Learned estimates of DFT results for known or invented materials (not first-principles results).

crystal	space group	functional	transverse contraction ratio
orthorhombic Co$_{9}$Ni$_{5}$Pd$_{10}$	#60	ML-r2SCAN meta-GGA	0.331
tetragonal Pt$_{8}$In$_{2}$Bi	#123	ML-r2SCAN meta-GGA	0.358
monoclinic V$_{7}$Al$_{3}$	#12	ML-r2SCAN meta-GGA	0.255
trigonal Hf$_{16}$GaGe$_{7}$Pt$_{16}$	#162	ML-r2SCAN meta-GGA	0.324
orthorhombic Sr$_{12}$Al$_{2}$InN$_{9}$O$_{3}$	#61	ML-r2SCAN meta-GGA	0.251
trigonal Cs$_{3}$Al$_{2}$F$_{9}$	#164	ML-r2SCAN+U+rVV10	0.290
perovskite-type SmRh$_{3}$B	-	ML-r2SCAN meta-GGA	0.302
orthorhombic NbMoCN	#25	ML-r2SCAN meta-GGA	0.210